O18H14P2 (I422)
functional: ML-r2SCAN+rVV10
ΔE to next CB: 1.89 eV

UO2(SO3) (P21/m)
functional: ML-r2SCAN+rVV10
ΔE to next CB: 0.02 eV

Rb2NaRhH6 (P-3m1)
functional: ML-r²SCAN
ΔE to next CB: 0.84 eV

Na4GePbO5 (C2/c)
functional: ML-r²SCAN
ΔE to next CB: 0.40 eV

Cl6H8Pt2I2Pd2 (Pc)
functional: ML-r2SCAN+rVV10
ΔE to next CB: 0.23 eV

LaBiPdS5 (P21/c)
functional: ML-r2SCAN+rVV10
ΔE to next CB: 0.09 eV

Tl2CuPO4 (P21)
functional: ML-r²SCAN
ΔE to next CB: 0.43 eV

SrMg2AlN3 (Pbca)
functional: ML-r²SCAN
ΔE to next CB: 0.28 eV

LaHSe (P63/mmc)
functional: ML-r²SCAN
ΔE to next CB: 0.62 eV

RaTaNbO6 (C2)
functional: ML-r²SCAN
ΔE to next CB: 0.11 eV

RbAcTiS4 (P21/m)
functional: ML-r2SCAN+rVV10
ΔE to next CB: 0.15 eV

La6AmI10 (P-1)
functional: ML-r2SCAN+rVV10
ΔE to next CB: 0.11 eV

Na6AsPS8 (I-42m)
functional: ML-r²SCAN
ΔE to next CB: 0.92 eV

HC2SBrN2O2 (P21/c)
functional: ML-r2SCAN+rVV10
ΔE to next CB: 0.00 eV

Rb2HgBr4 (Pnma)
functional: ML-r2SCAN+rVV10
ΔE to next CB: 0.25 eV

Ir2(SeO4)3 (R-3)
functional: ML-r²SCAN
ΔE to next CB: 0.06 eV